Surrogate-model predictions

| crystal | method | remark | work of separation [J m⁻²] |
|---|---|---|---|
| Pnma SrRuO3(010) on P-4m2 AlGaAs2(100) [zincblende (110)] | estimated r²SCAN+rVV10 | this method failed a lab check: work of separation | 1.6 |
| film of HfSi(001) on TiAl(110) | estimated r²SCAN+rVV10 | - | 2.64 |
| film of LaPt2(111) on GaPO4(0001) | estimated r²SCAN+rVV10 | this method failed a lab check: work of separation | 3.45 |
| film of YCu5(0001) on BiI3(0001) | estimated r²SCAN+rVV10 | this method failed a lab check: work of separation | 0.88 |